Properties predicted by machine learning (not calculations):

Within ML-r2SCAN and r2SCAN+rVV10, K1 Nd1 Te4 (P4/nbm) is found to have an ε(0) of 12.4. W(110) on GaPO4(01−12) (berlinite structure) was studied in ML-r2SCAN+rVV10 with HSE06 band edges, where its Schottky barrier Φ$_{n}$ equals 2.50 eV. CoGa3 on Cd2SeTe(110) was studied in ML-r²SCAN, where its interface energy E$_{int}$ equals 0.78 J/m². lead selenide (100) with a ditantalum boride (101) overlayer was studied in ML-r2SCAN+rVV10 with HSE06 band edges (remark: this method failed a lab check), where its Schottky barrier Φ$_{n}$ equals -0.08 eV. Within ML-r²SCAN, B2 Mg2 S5 (10$\bar{1}$) (P$\bar{1}$) is found to have a surface energy of 0.26 J/m². Within an ML model of the study of a defect (r2SCAN+rVV10, against HSE06's band edges), a substitutional O impurity at the N site (ON) in scandium nitride (ScN) (Pnma) (remark: further charges may be stable) is found to have a formation energy of the defect with the Fermi level at mid-gap, under growth conditions that favour it of -1.04 eV. Within ML-r2SCAN+rVV10 with HSE06 band edges, calcium oxide (100) with an AuSn$_{4}$(001) overlayer (remark: this method failed a lab check) is found to have a Schottky barrier Φ$_{n}$ of 2.51 eV. Within ML-GGA-PBEsol, Al1 Co3 Rh3 Sn1 Y1 (C2/m) is found to have a formation energy of -0.40 eV per atom.